Estimates for ideal, clean interfaces

## TaN-terminated Ta2N(10−11) (ε-Fe2N structure) covered by Ca(111)
surrogate r²SCAN+rVV10 results
remark: this method has passed no lab check, and failed one on pairs that react
ideal work of separation (W_sep): 2.08 J m-2

## P63/mmc TiSe(10-10) on Imm2 Cu2SnTe3(121)
surrogate r²SCAN+rVV10 results
separation work: 0.88 J m-2

## trigonal La2O3(01-11) covered by hexagonal NbSe2(0001)
surrogate r²SCAN+rVV10 results
remark: this method failed a lab check: work of separation
separation work: 0.61 J m-2

## rhombohedral SrCN2(01-12) covered by tetragonal TiSb2(110)
surrogate r²SCAN+rVV10 results
remark: this method failed a lab check: work of separation
separation work: 0.49 J m-2

## rhombohedral KLaO2(10-14) covered by cubic BN(110)
surrogate r²SCAN+rVV10 results
separation work: 0.78 J m-2

## IrO2(100) (rutile structure) covered by Ni(001)
surrogate r²SCAN+rVV10 results
remark: this method has passed no lab check, and failed one on pairs that react
ideal work of separation (W_sep): 3.46 J m-2

## trigonal MgBr2(0001) covered by tetragonal CuInSe2(101)
surrogate r²SCAN+rVV10 results
separation work: 0.16 J m-2

## trigonal Ni2In3(10-10) covered by cubic V(110)
surrogate r²SCAN+rVV10 results
separation work: 3.64 J m-2

## orthorhombic KO(110) covered by tetragonal Pd4Se(100)
surrogate r²SCAN+rVV10 results
remark: this method failed a lab check: work of separation
separation work: 1.11 J m-2

## tetragonal CaGeN2(001) covered by orthorhombic Sb2Se3(100)
surrogate r²SCAN+rVV10 results
separation work: 0.68 J m-2

## rhombohedral KSmS2(10-14) covered by tetragonal AcOCl(001)
surrogate r²SCAN+rVV10 results
separation work: 0.7 J m-2

## cubic TiRu(100) covered by tetragonal TaTe4(100)
surrogate r²SCAN+rVV10 results
separation work: 2.87 J m-2

## cubic Si(110) covered by tetragonal Pd4S(100)
surrogate r²SCAN+rVV10 results
remark: this method failed a lab check: work of separation
separation work: 3.92 J m-2

## hexagonal MoS2(0001) covered by tetragonal La2Pd2O5(100)
surrogate r²SCAN+rVV10 results
separation work: 0.47 J m-2

## cubic InSb(111)A covered by cubic YPt2(111)
surrogate r²SCAN+rVV10 results
remark: this method failed a lab check: work of separation
separation work: 2.18 J m-2

## cubic Ag(111) covered by hexagonal NbSi2(0001)
surrogate r²SCAN+rVV10 results
separation work: 2.41 J m-2

## Na(110) on B-ended AlB2(0001) (aluminium diboride structure)
surrogate r²SCAN+rVV10 results
remark: this method has passed no lab check, and failed one on pairs that react
ideal work of separation (W_sep): 2.02 J m-2

## cubic TbN(100) covered by orthorhombic V6Si5(010)
surrogate r²SCAN+rVV10 results
remark: this method failed a lab check: work of separation
separation work: 2.51 J m-2

## hexagonal CdBr2(0001) covered by rhombohedral MgAl2Se4(0001)
surrogate r²SCAN+rVV10 results
separation work: 0.23 J m-2

## tetragonal TiAl(101) covered by cubic Cu3Au(100)
surrogate r²SCAN+rVV10 results
separation work: 3.64 J m-2

## cubic AgBr(100) covered by cubic Cu(100)
surrogate r²SCAN+rVV10 results
remark: this method failed a lab check: work of separation
separation work: 1.24 J m-2

## tetragonal In(101) covered by rhombohedral B13C2(01-12)
surrogate r²SCAN+rVV10 results
separation work: 2.23 J m-2

## Im-3m Cr(100) on Fm-3m CdO(100)
surrogate r²SCAN+rVV10 results
remark: this method failed a lab check: work of separation
separation work: 1.98 J m-2

## tetragonal Zr5Te4(110) covered by hexagonal ThNi2(10-11)
surrogate r²SCAN+rVV10 results
separation work: 1.66 J m-2

## cubic TiRu(110) covered by tetragonal Sn(100)
surrogate r²SCAN+rVV10 results
separation work: 2.96 J m-2

## hexagonal TiSe(10-10) covered by hexagonal ThNi2(0001)
surrogate r²SCAN+rVV10 results
separation work: 2.58 J m-2

## cubic BaZrO3(110) covered by cubic ZnAl2O4(110)
surrogate r²SCAN+rVV10 results
separation work: 2.87 J m-2

## tetragonal ZrS(001) covered by tetragonal NbGa3(001)
surrogate r²SCAN+rVV10 results
separation work: 1.86 J m-2

## I4/mmm MoSi2(001) on Fm-3m CaO(100)
surrogate r²SCAN+rVV10 results
remark: this method failed a lab check: work of separation
separation work: 0.88 J m-2

## hexagonal WSe2(0001) covered by trigonal ZrS2(0001)
surrogate r²SCAN+rVV10 results
separation work: 0.3 J m-2

## tetragonal ZnSnSb2(110) covered by tetragonal FePt(100)
surrogate r²SCAN+rVV10 results
remark: this method failed a lab check: work of separation
separation work: 2.47 J m-2

## hexagonal PdTe(0001) covered by cubic Nb3Pt(111)
surrogate r²SCAN+rVV10 results
separation work: 3.8 J m-2